Calculated results with some random noise added

According to approximate HSE06, the Lu_Hf-Si_Hf pair in monoclinic HfO2 (remark: some electrons of Lu_Hf–Si_Hf(-2) may be the host's own) has a ε(-1/-2) referenced to the valence band edge of 4.77 eV.
According to approximate HSE06, the nearest-neighbour pair of O at an interstitial site and substitutional Zr on the Y site in bixbyite Y2O3 has a ε(+1/-1) − E_V of 1.75 eV.
At the approximate HSE06 level, the +3 state of interstitially diffusing Fe in HfSiO4 (zircon-type, unpaired electrons: 5) shows a migration barrier (along [0 0 1]) of 0.41 eV.
At the approximate HSE06 level, Nb in place of one W atom next to a H interstitial in 2H-WS2 (space group P63/mmc) shows a binding energy with the Fermi level at the conduction band's bottom of -0.8 eV.
According to approximate HSE06, the Sn_Ga-W_In pair in crystalline InGaZnO4, with Ga and Zn ordered in rows (remark: Sn_Ga–W_In(+3) can rearrange into a lower defect) has a binding energy of the pair in charge state +3 of -0.56 eV.
At the approximate HSE06 level, interstitial Ar diffusion in ZnS (space group F-43m) (zinc-blende, charge 0) (remark: The lowest form's or the saddle's largest moves, in the smaller cell and then in HSE06, add up to over 0.8 Å, so HSE06's value is less sure) shows a migration barrier (in all three dimensions) of 0.17 eV.
At the approximate HSE06 level, a La_Zr substitution next to a Ti_Zr substitution in monoclinic ZrO2 shows a -1/-2 transition level relative to the CBM (downward) of 1.15 eV.
At the approximate HSE06 level, Ge replacing a Ga atom next to Mn in place of one Ga atom in wurtzite GaN (space group P63mc) shows a pair binding energy for a Fermi level at the valence band's top of -0.62 eV.
According to approximate HSE06, C on the Al sublattice with a single Ga atom replacing Al as its nearest neighbour in α-Al2O3 (remark: C_Al–Ga_Al(-1) has rearranged away from the named sites; C_Al–Ga_Al(-4) has rearranged away from the named sites; the host may rearrange around C_Al–Ga_Al(-4); C_Al–Ga_Al(-4) may not be converged) has a -1/-4 level relative to the VBM of 5.95 eV.
At the approximate HSE06 level, Ti_int in charge state 0 in BAs (space group F-43m) (zinc-blende, unpaired electrons: 2) shows an energy barrier for diffusion (excluding formation) (in all three dimensions) of 3.29 eV.
According to approximate HSE06, a nearest-neighbor pair of substitutional S on the O sublattice and substitutional Li on the Ga sublattice in beta-Ga2O3 (space group C2/m) has a location of ε(0/-2) above the valence band edge of 2.41 eV.
At the approximate HSE06 level, a Co_i interstitial in Si-I shows a distance of the +1/0 level below the conduction band of -0.16 eV.
According to approximate HSE06, one C atom in place of a host Si atom with one Cl atom in place of a host C atom as its nearest neighbour in 4H-SiC (space group P63mc) (remark: C_Si–Cl_C can rearrange into a lower defect) has an association energy for C_Si(0) + Cl_C(0) → C_Si–Cl_C(0) of 2.22 eV.
According to approximate HSE06, Sr occupying one Hf site and Ga on the Hf sublattice side by side in HfZrO4 (space group Pc) (an ordered alloy) (remark: the host may rearrange around Ga_Hf–Sr_Hf(-1)) has a binding energy (positive if they attract) (Ga_Hf(-1) + Sr_Hf(0) → Ga_Hf–Sr_Hf(-1)) of 1.14 eV.
According to approximate r2SCAN, N atom at an interstitial site carrying total charge -1 in bulk 2H-MoS2 has a kinetic barrier to long-range diffusion (within the (0 0 1) plane) of 2.17 eV.
At the approximate HSE06 level, a V_Te vacancy next to an extra, interstitial H atom in zinc-blende ZnTe (remark: v_Te–H_i can rearrange into a lower defect; v_Te can rearrange into a lower defect) shows a binding energy in the neutral charge state of 1.88 eV.
According to approximate HSE06, the Sr_La-Y_La pair in hexagonal La2O3 (space group P-3m1) has a binding energy for all-neutral constituents of 0.33 eV.
According to approximate HSE06, an As_Ge substitution next to a missing O atom in rutile GeO2 has a +3/+1 ionization level above the VBM of 1.79 eV.
According to approximate HSE06, the nearest-neighbour pair of one Na atom in an interstitial position and substitutional C on the O site in alpha-quartz SiO2 (space group P3221) (remark: C_O–Na_i(+2) may not be converged) has a stabilization energy of the pair in C_O(+1) + Na_i(+1) → C_O–Na_i(+2) of -0.18 eV.
According to approximate HSE06, a complex of C replacing an O atom and a Hf atom occupying an In site in bixbyite In2O3 (remark: C_O–Hf_In(+2) has rearranged away from the named sites) has a binding energy (positive if they attract) (C_O(+2) + Hf_In(+1) + e⁻ → C_O–Hf_In(+2)) of -0.63 eV.
At the approximate HSE06 level, a single H interstitial in the first coordination shell of H at an interstitial site in zinc-blende GaAs shows a binding energy (positive if they attract) (H_i(-1) + H_i(+1) → H_i–H_i(0)) of 2.06 eV.
At the approximate HSE06 level, one Si atom in place of a host Al atom immediately neighbouring a single C atom replacing N in wurtzite AlN shows a binding energy of the complex formed via C_N(0) + Si_Al(+1) → C_N–Si_Al(+1) of 0.62 eV.
According to approximate HSE06, Al at a site normally held by Sn immediately neighbouring a single Zn atom replacing Sn in rutile SnO2 (remark: the host may rearrange around Al_Sn–Zn_Sn(-1)) has a complex binding energy, Al_Sn(-1) + Zn_Sn(0) → Al_Sn–Zn_Sn(-1) of 1.04 eV.
According to approximate HSE06, the nearest-neighbour pair of one N atom in place of a host O atom and N at a site normally held by O in wurtzite ZnO (space group P63mc) has a binding energy at E_F = mid-gap of 1.79 eV.